compound  space group  case  theory  isotope-pure lattice thermal conductivity (LTC) [W m⁻¹ K⁻¹]
monoclinic BaCuSbOS₂  P2₁/m, #11  at 300 K  ML-r²SCAN  1.2
trigonal KZnGaF₆  P312, #149  at 300 K  ML-r²SCAN  2.2